Estimates, from a fitted model

# ML-estimated Debye temperature Θ_D [K]; ML-estimated mean atomic volume [Å^3]; ML-estimated melting temperature [K]; ML-estimated enthalpy of formation [eV/atom]
Eu2Te3O12 = 349 13.34 1417 -1.91
SrSP = 290 24.6 1446 -1.55
ZnBi2Se4 = 176 27.1 1018 -0.45
Zr2TiC3 = 752 12.33 3405 -1.02
Y2.55Zr0.45Ni2B2N2.9 = 483 12.12 2042 -1.29
BaNaAs = 228 30.0 1372 -0.99
MnOs2 = 411 13.66 2453 -0.02
Pd2Ir2O7 = 374 11.15 1395 -0.70